{"formula": "Ga4GeSe4", "sg": "I-4, #82", "case": "V_Se", "xc": "ML-r2SCAN+rVV10 with HSE06 band edges", "remark": "further charges may be stable", "(0/−) defect level above the top of the valence band [eV]": 1.4}
{"formula": "Cu2MnSiTe4", "sg": "I-42m, #121", "case": "V_Cu", "xc": "ML-r2SCAN with HSE06 band edges", "remark": "further charges may be stable", "(0/−) defect level above the top of the valence band [eV]": 0.1}
{"formula": "BaZnO2 (barium zincate)", "sg": "P3121, #152", "case": "N_O", "xc": "ML-HSE06 hybrid DFT", "remark": "further charges may be stable", "(0/−) defect level above the top of the valence band [eV]": 2.1}
{"formula": "Pb5Zr4TiO15 (PZT 80/20)", "sg": "Cm, #8", "case": "N_O", "xc": "ML-r2SCAN with HSE06 band edges", "remark": "further charges may be stable", "(0/−) defect level above the top of the valence band [eV]": 1.0}
{"formula": "MgZnTe2", "sg": "I-42d", "case": "Li on Zn's site", "xc": "ML-HSE06 hybrid DFT", "remark": "further charges may be stable", "(0/−) defect level above the top of the valence band [eV]": 0.2}
{"formula": "PN4H8I", "sg": "P4/nbm, #125", "case": "V_N", "xc": "ML-r2SCAN with HSE06 band edges", "remark": "further charges may be stable", "(0/−) defect level above the top of the valence band [eV]": 3.1}
{"formula": "Rb2Tl4In3Bi3Se12", "sg": "P2/m", "case": "P on Se's site", "xc": "ML-HSE06 hybrid DFT", "remark": "further charges may be stable", "(0/−) defect level above the top of the valence band [eV]": 0.0}
{"formula": "Mg2SnSiAs4", "sg": "I-4, #82", "case": "Ga_Si", "xc": "ML-r2SCAN+rVV10 with HSE06 band edges", "remark": "further charges may be stable", "(0/−) defect level above the top of the valence band [eV]": 0.1}
{"formula": "CdSbS2Cl", "sg": "Pnma, #62", "case": "Fe_Sb", "xc": "ML-r2SCAN with HSE06 band edges", "remark": "further charges may be stable", "(0/−) defect level above the top of the valence band [eV]": 1.2}
{"formula": "Y3IrO6", "sg": "R-3, #148", "case": "P_O", "xc": "ML-HSE06 hybrid DFT", "remark": "further charges may be stable", "(0/−) defect level above the top of the valence band [eV]": 1.3}
{"formula": "K2Al2Te3Se", "sg": "C2, #5", "case": "V_K", "xc": "ML-r2SCAN+rVV10 with HSE06 band edges", "remark": "further charges may be stable", "(0/−) defect level above the top of the valence band [eV]": 0.5}
{"formula": "BiRhSe", "sg": "P213, #198", "case": "P_Se", "xc": "ML-r2SCAN with HSE06 band edges", "remark": "further charges may be stable", "(0/−) defect level above the top of the valence band [eV]": 0.0}
{"formula": "RbNa2BO3", "sg": "Pmmn, #59", "case": "Cl_O", "xc": "ML-DD-RSH-CAM", "remark": "further charges may be stable", "(0/−) defect level above the top of the valence band [eV]": 6.5}
{"formula": "Rb2SrSb4O12", "sg": "R-3, #148", "case": "Se_Sb", "xc": "ML-HSE06 hybrid DFT", "remark": "further charges may be stable", "(0/−) defect level above the top of the valence band [eV]": 2.8}
{"formula": "BaIn2O4", "sg": "P21/m, #11", "case": "Sn_In", "xc": "ML-r2SCAN with HSE06 band edges", "remark": "further charges may be stable", "(0/−) defect level above the top of the valence band [eV]": 3.7}
{"formula": "Cu2ZnSiTeS3", "sg": "Cm, #8", "case": "N_Te", "xc": "ML-HSE06 hybrid DFT", "remark": "further charges may be stable", "(0/−) defect level above the top of the valence band [eV]": 0.1}
{"formula": "Cs2Ni3S4", "sg": "P63/mmc, #194", "case": "N_S", "xc": "ML-r2SCAN+rVV10 with HSE06 band edges", "remark": "further charges may be stable", "(0/−) defect level above the top of the valence band [eV]": 1.5}
{"formula": "Sr3Mg2Cu2As4", "sg": "P-3m1, #164", "case": "C_As", "xc": "ML-r2SCAN with HSE06 band edges", "remark": "further charges may be stable", "(0/−) defect level above the top of the valence band [eV]": 0.0}
{"formula": "CdBiAsSe", "sg": "P-1, #2", "case": "Li_Cd", "xc": "ML-r2SCAN+rVV10 with HSE06 band edges", "remark": "further charges may be stable", "(0/−) defect level above the top of the valence band [eV]": 0.0}
{"formula": "K2CdSnTeSe3", "sg": "Cm", "case": "K vacancy", "xc": "ML-HSE06 hybrid DFT", "remark": "further charges may be stable", "(0/−) defect level above the top of the valence band [eV]": 0.3}
{"formula": "LiLaInNbN4", "sg": "I-4", "case": "Li on N's site", "xc": "ML-r2SCAN with HSE06 band edges", "remark": "further charges may be stable", "(0/−) defect level above the top of the valence band [eV]": 2.5}
{"formula": "Na3Sc2PuS6", "sg": "C2/m", "case": "Sn on Sc's site", "xc": "ML-HSE06 hybrid DFT", "remark": "further charges may be stable", "(0/−) defect level above the top of the valence band [eV]": 1.4}
{"formula": "YS2 (yttrium disulfide)", "sg": "P21/c, #14", "case": "V_Y", "xc": "ML-r2SCAN+rVV10 with HSE06 band edges", "remark": "further charges may be stable", "(0/−) defect level above the top of the valence band [eV]": 0.1}
{"formula": "Ra2Ti4O9F2", "sg": "C2/m, #12", "case": "Nb_Ti", "xc": "ML-HSE06 hybrid DFT", "remark": "further charges may be stable", "(0/−) defect level above the top of the valence band [eV]": 4.1}